formula & symmetry & system & functional & remark & E(+/0) - E_VBM [eV] \\
\hline
orthorhombic GeO2 & Pbcn, No. 60 & substitutional Sb impurity at the Ge site & ML-r2SCAN with HSE06 band edges & further charges may be stable & 4.0 \\